{"formula": "In0.6875Ga0.3125As0.5625Sb0.4375/AlAs on In0.75Al0.25As(001)", "xc": "ML-HSE06 with spin–orbit coupling", "remark": "this method failed a lab check", "conduction band offset ΔE_c (positive if lower in In0.6875Ga0.3125As0.5625Sb0.4375) [eV]": 0.48}
{"formula": "a-Nb2O5-HfO2-B2O3 (36.2 mol% Nb2O5 and 17.7 mol% B2O3, balance HfO2)", "xc": "ML-r2SCAN+rVV10", "remark": "a learned potential made the glass", "ΔE_f [eV/atom]": -3.02}
{"formula": "Cl4 Mn1", "sg": "P2/c, #13", "xc": "ML-r2SCAN+U+rVV10", "electron effective mass m* [m₀]": 3.5}
{"formula": "Ga1 Ni2 Y5", "sg": "I4/mcm, #140", "xc": "ML-DFT (r2SCAN)", "formation energy [eV/atom]": -0.37}